Calculated results with some random noise added

{"formula": "HfZrO4", "sg": "Pc", "case": "Ta-for-Hf substitution adjacent to an Al-for-Hf substitution, atomically ordered alloy", "xc": "approximate HSE06", "remark": "some electrons of Al_Hf–Ta_Hf(-4) may be the host's own; Al_Hf–Ta_Hf(-4) may not be converged; some electrons of Al_Hf–Ta_Hf(-5) may be the host's own; Al_Hf–Ta_Hf(-5) may not be converged", "transition level (-4/-5) above E_v [eV]": 5.36}
{"formula": "bixbyite In2O3", "sg": "Ia-3", "case": "interstitial H adjacent to a W-for-In substitution", "xc": "approximate HSE06", "transition level (+4/+3) above E_v [eV]": 2.07}
{"formula": "4H-SiC", "sg": "P63mc", "case": "C interstitial adjacent to a C interstitial", "xc": "approximate HSE06", "double donor level (+2/+1) above E_v [eV]": 0.42}
{"formula": "monoclinic ZrO2", "sg": "P21/c", "case": "N-for-O substitution adjacent to a La-for-Zr substitution", "xc": "approximate HSE06", "donor level (+1/0) above E_v [eV]": 2.36}
{"formula": "hexagonal GaN", "case": "Fe-for-Ga substitution adjacent to a Ca-for-Ga substitution", "xc": "approximate HSE06", "acceptor level (0/-1) above E_v [eV]": 0.71}
{"formula": "monoclinic HfO2", "case": "interstitial F adjacent to an Al-for-Hf substitution", "xc": "approximate HSE06", "remark": "Al_Hf–F_i(0) can rearrange into a lower defect; Al_Hf–F_i can rearrange into a lower defect", "transition level (0/-2) above E_v [eV]": 1.43}